orthorhombic HIZn [Cmc21, orthorhombic] was studied in ML-r2SCAN+rVV10, where its hole effective mass equals 1.14 m_e.
Within ML-r2SCAN+rVV10, YMnInTe3 [P212121] is found to have a hole effective mass of 0.66 m_e.
monoclinic Ba2CaCl6 [P21/c, monoclinic] was studied in ML-r2SCAN+rVV10, where its hole effective mass equals 5.8 m_e.
orthorhombic BiMnPbS3 [Pnma, orthorhombic] was studied in ML-r2SCAN, where its hole effective mass equals 1.38 m_e.
Within ML-r2SCAN, monoclinic O5PbSn3 [P21, monoclinic] is found to have a hole effective mass of 1.02 m_e.
Within an ML model of a calculation of effective masses (r2SCAN on HSE06's structure, without spin-orbit coupling), cubic HfO6SnSr2 [Fm-3m, cubic] is found to have an average hole effective mass of 1.95 m_e.
Within ML-r2SCAN+U, monoclinic Co2O10ReSc3 [P21/m, monoclinic] is found to have a hole effective mass of 6.5 m_e.
orthorhombic BeF4K2 [Pnma, orthorhombic] was studied in ML-r2SCAN+rVV10, where its hole effective mass equals 11.2 m_e.